| crystal | functional | n-type Schottky barrier [eV] |
|---|---|---|
| BeO (10−10) (wurtzite type) with a Cu (001) overlayer | ML-r2SCAN+rVV10 with HSE06 band edges | 5.17 |
| B₂O₃ (01−11) (trigonal boria type) with a Pb (001) overlayer | ML-r2SCAN+rVV10 with HSE06 band edges | 2.64 |
| MgTiO₃ (0001) (ilmenite type) with a Pt (111) overlayer | ML-r2SCAN+rVV10 with HSE06 band edges | 3.32 |
| MgCO₃ (10−14) (calcite type) with a Hf (0001) overlayer | ML-r2SCAN+rVV10 with HSE06 band edges | 2.07 |